A fitted model's guesses for possibly hypothetical materials (not simulated directly):

Formula & Symmetry & Functional & Result \\
\hline
orthorhombic Ag$_3$MoGe$_2$ & Cmmm & ML-DFT (r2SCAN) & bare plasma frequency ω$_{pl}$ 3.9 eV \\
cubic Ba$_5$Ga$_3$Rh$_{26}$ & F$\bar{4}$3m & ML-DFT (r2SCAN) & bare plasma frequency ω$_{pl}$ 2.8 eV \\
cubic BaCaB$_{12}$ & Fm$\bar{3}$m & ML-DFT (r2SCAN) & bare plasma frequency ω$_{pl}$ 2.3 eV \\
orthorhombic La$_3$Dy$_3$Mg$_{14}$ & Cmmm & ML-DFT (r2SCAN) & bare plasma frequency ω$_{pl}$ 2.5 eV \\
tetragonal SrFe$_4$Si$_4$Ir$_2$Rh$_6$ & P4/nmm & ML-DFT (r2SCAN) & bare plasma frequency ω$_{pl}$ 2.8 eV \\
tetragonal HfGeTe & P4/nmm & ML-DFT (r2SCAN) & unscreened plasma frequency ω$_p$ from the r²SCAN functional 3.7 eV \\
cubic Sr$_6$La$_2$VFe$_7$O$_{24}$ & Im$\bar{3}$m & ML-r²SCAN+U & bare plasma frequency ω$_{pl}$ 2.6 eV \\
orthorhombic TiV$_{16}$Ga$_{20}$Ir$_3$ & Pmmm & ML-DFT (r2SCAN) & bare plasma frequency ω$_{pl}$ 2.3 eV \\